Machine-learning estimates:

Calculations on Ti5Sb [Cmmm, #65] with ML-r²SCAN yield an elastic constant C12 of 87 GPa.
Calculations on K2CeLi2S4 [P21/c] with ML-r2SCAN shifted to the HSE06 gap yield a refractive index n (λ → ∞) of 2.16.
Calculations on La4Al2Cu3Pt9 [Pmmn, #59] with ML-r²SCAN yield a solar absorptance at zero transmittance of 41.2 %.
With ML-r²SCAN, we obtain for CaMgPN [P4/nmm, #129] a Debye temperature of 577 K.
With ML-r²SCAN, we obtain for ZrNbAu [Fmmm, #69] an electronic density of states at the Fermi level N(E_F) of 0.81 per eV per atom.
With ML-r²SCAN, we obtain for YHf3ScZn5 [P4/mmm] an energy width ΔE of the hyperbolic window of 0.000 eV.
Calculations on TiTa2S6 [C2/m, #12] with ML-r2SCAN+rVV10 yield a ρ × λ (best axis) of 11.5 ×10⁻¹⁶ Ω m².
Calculations on Mg2FeRuO6 [R3, #146] with ML-r2SCAN+U and HSE06 yield an absolute infrared intensity of the most intense band of 2856 km/mol.